ML estimates for real and hypothetical materials

## TiHf<sub>5</sub>N<sub>4</sub> (C2/m)
ML-r2SCAN+rVV10 results
shear modulus: 120 GPa

## AlGaP (81.25% Al)/AlGaAs (56.25% Al) heterojunction on a (001) AlAs<sub>0.4375</sub>P<sub>0.5625</sub> substrate
ML-HSE06 + SOC results
remark: this method failed a lab check
band offset CBM(Al<sub>0.5625</sub>Ga<sub>0.4375</sub>As) − CBM(Al<sub>0.8125</sub>Ga<sub>0.1875</sub>P): 0.42 eV

## NaLaGeO<sub>4</sub> (Pnma)
ML-r2SCAN results
effective hole mass: 4.0 m0

## Cr<sub>4</sub>SiSe<sub>4</sub>S<sub>4</sub> (F-43m)
ML-r2SCAN results
CBM effective mass: 0.39 m0